{"compound": "KAg(CN)2", "space_group": "P-31c", "system": "Mn-on-K substitution (Mn_K)", "method": "ML-r2SCAN with HSE06 band edges", "remark": "further charges may be stable", "(+1/0) CTL above the VBM [eV]": 2.7}
{"compound": "Mg2Si2AsP3", "space_group": "C2", "system": "Pm-on-Mg substitution (Pm_Mg)", "method": "ML-r2SCAN with HSE06 band edges", "remark": "further charges may be stable; 4f levels left out", "(+1/0) CTL above the VBM [eV]": 1.8}
{"compound": "xenotime-type HoAsO4", "system": "H-on-O substitution (H_O)", "method": "ML-r2SCAN with HSE06 band edges", "remark": "further charges may be stable; 4f levels left out", "(+1/0) CTL above the VBM [eV]": 3.5}
{"compound": "MgZnAl4O8", "space_group": "R3m", "system": "native Al interstitial (Al_i)", "method": "ML-r2SCAN with HSE06 band edges", "remark": "further charges may be stable", "(+1/0) CTL above the VBM [eV]": 6.2}
{"compound": "ZnF2", "space_group": "P42/mnm", "system": "Al-on-Zn substitution (Al_Zn)", "method": "ML-HSE06", "remark": "further charges may be stable", "(+1/0) CTL above the VBM [eV]": 6.0}
{"compound": "MnGeO4", "space_group": "Cmmm", "system": "Fe on Ge's site", "method": "ML-r2SCAN with HSE06 band edges", "remark": "further charges may be stable", "(+1/0) CTL above the VBM [eV]": 0.7}
{"compound": "SrVO2(SeO3)F", "space_group": "Pbca", "system": "Cl on O's site", "method": "ML-r2SCAN with HSE06 band edges", "remark": "further charges may be stable", "(+1/0) CTL above the VBM [eV]": 2.9}
{"compound": "Ba4Hf3O10", "space_group": "I4/mmm", "system": "P-on-O substitution (P_O)", "method": "ML-r2SCAN with HSE06 band edges", "remark": "further charges may be stable", "(+1/0) CTL above the VBM [eV]": 2.3}